crystal  space group  functional  result
AgIn5Te8  P-42m, no. 111  ML-DFT-r2SCAN  ε∞ (r2SCAN) 9.3
BeZn3C4N8  Pm  ML-HSEsol  clamped-ion dielectric permittivity ε(∞) 3.56
Cu2Ti2GeO8  C2/m, no. 12  ML-HSE06, on the structure from r²SCAN+U  clamped-ion dielectric permittivity ε(∞) 4.60
BaSe2F10  C2/c, no. 15  ML-DFT-HSE06  clamped-ion dielectric permittivity ε(∞) 2.37